Machine-learning estimates, not calculations

Crystal  Functional  Remark  Ideal work of separation [J/m^2]
P-3m1 TiTe2(0001)/F-43m InSb(100) junction  ML-r2SCAN+rVV10  this method failed a lab check: work of separation  0.32
P213 RuSi(110)/Fm-3m NaH(100) junction  ML-r2SCAN+rVV10  -  0.98
Re(0001)/Ti-terminated Ti2SnC(0001) (211 MAX structure)  ML-r2SCAN+rVV10  this method has passed no lab check, and failed one on pairs that react  5.24
P6/mmm NdGa2(10-12) on P4mm BaTiO3(110)  ML-r2SCAN+rVV10  this method failed a lab check: work of separation  1.81
P-3m1 HfTe2(0001) on P21/c BaO2H2(001)  ML-r2SCAN+rVV10  this method failed a lab check: work of separation  0.35
Pm-3m CoGa(111)/P-3m1 La2O3(01-11) junction  ML-r2SCAN+rVV10  this method failed a lab check: work of separation  1.78
Fm-3m Co(100)/Pmn21 AgCu2PS4(110) junction  ML-r2SCAN+rVV10  this method failed a lab check: work of separation  2.27
Pm-3m TmIn3(110)/Pnma PrScO3(100) junction  ML-r2SCAN+rVV10  this method failed a lab check: work of separation  1.37
Cmcm CaTi2O4(021)/P-3m1 Ta2C(01-11) junction  ML-r2SCAN+rVV10  -  3.45
Fm-3m LaS(100)/F-43m BeTe(100) junction  ML-r2SCAN+rVV10  this method failed a lab check: work of separation  1.27
Pmmn Ag3Sn(001)/I41md TaP(101) junction  ML-r2SCAN+rVV10  -  2
Pnma PtGe(001)/P4mm BaTiO3(100) junction  ML-r2SCAN+rVV10  this method failed a lab check: work of separation  1.27
Fm-3m VN(100)/Pnnm CuSe2(010) junction  ML-r2SCAN+rVV10  -  1.01
Pm-3n Cr3Si(100)/Fd-3m Si(100) junction  ML-r2SCAN+rVV10  this method failed a lab check: work of separation  3.6
P63/mmc AgCoO2(0001) on R-3m KErTe2(11-20)  ML-r2SCAN+rVV10  -  1.55
Pm-3m HfIr3(100)/I4/mmm Sr4P2O(001) junction  ML-r2SCAN+rVV10  this method failed a lab check: work of separation  2.1